Machine-learning estimates for real and hypothetical materials (not simulated directly).

Compound, Symmetry, Functional, Valence spin splitting [meV]
Ca1 K2 Mg1 P2, Ibam, ML-r2SCAN with spin–orbit coupling, 0.0
Cs1 Ga1 S4 Sn1, P2/c, ML-r2SCAN with spin–orbit coupling, 0.0
CsRb6Sc3Tl2Br18, Cmc21, ML-r2SCAN with spin–orbit coupling, 1.5
Ag2Rh2TiSe6, C2/m, ML-r2SCAN with spin–orbit coupling, 0.0
Cs2 F6 In1 K1, Fm3̄m, ML-r2SCAN with spin–orbit coupling, 0.0
K4 Te16 Zr3, C2/c, ML-r2SCAN with spin–orbit coupling, 0.0
Ag2 O3 Se1, P2₁/c, ML-r2SCAN with spin–orbit coupling, 0.0
Ag1 Cs2 N5 S5 Zn1 Zr5, Pmn2₁, ML-r2SCAN with spin–orbit coupling, 0.1
Ba1 C1 Sn1, P3m1, ML-r2SCAN with spin–orbit coupling, 25.1
C₅H₅SeOMo, Pna2₁, ML-r2SCAN with spin–orbit coupling, 1.4
Ba2 H6 O6 Zn1, P2₁/c, ML-r2SCAN with spin–orbit coupling, 0.0
Cd6 Cs2 Te7, P4₂nm, ML-r2SCAN with spin–orbit coupling, 0.0
Ge1 K2 O1 S1, Imm2, ML-r2SCAN with spin–orbit coupling, 0.1
P5 S8 Tl1, P2₁, ML-r2SCAN with spin–orbit coupling, 4.6
Sc2 Se4 Sr1, Pnma, ML-r2SCAN with spin–orbit coupling, 0.0
Ba5HfAsBr6O6, I4, ML-r2SCAN with spin–orbit coupling, 2.7
H14 N13 Te2, P2₁, ML-r2SCAN with spin–orbit coupling, 6.9
Ir1 Nb2 Rb1 Se10, Pc, ML-r2SCAN with spin–orbit coupling, 17.3
F4 Hg7 Sb6, P2₁/c, ML-r2SCAN with spin–orbit coupling, 0.0
KNaZnCl4, P21/m, ML-r2SCAN with spin–orbit coupling, 0.0
K1 O4 P1 Tl2, Pmn2₁, ML-r2SCAN with spin–orbit coupling, 0.2
MgAs2I8, P21/c, ML-r2SCAN with spin–orbit coupling, 0.0
Ba1 Ge1 N2, I4̄2d, ML-r2SCAN with spin–orbit coupling, 0.1
Ca2 Cd1 H6 O6, P2₁/c, ML-r2SCAN with spin–orbit coupling, 0.0
B4 Cs8 K1 P8 Rb3, Ibam, ML-r2SCAN with spin–orbit coupling, 0.0
F6 Mg1 Th1, Fm3̄m, ML-r2SCAN with spin–orbit coupling, 0.0
Br1 Se2 Th1 Tl1, P2₁/m, ML-r2SCAN with spin–orbit coupling, 0.0
La1 O3 Sc1, Pnma, ML-r2SCAN with spin–orbit coupling, 0.0
As7 In8 Rb1 Te2, P4̄m2, ML-r2SCAN with spin–orbit coupling, 0.1
I1 Na1 O6 Pb2, Fm3̄m, ML-r2SCAN with spin–orbit coupling, 0.0
As2 Cs2 Cu3 K1, R3̄m, ML-r2SCAN with spin–orbit coupling, 0.0
O32 Si7 Sn1 Zr8, I4̄, ML-r2SCAN with spin–orbit coupling, 0.1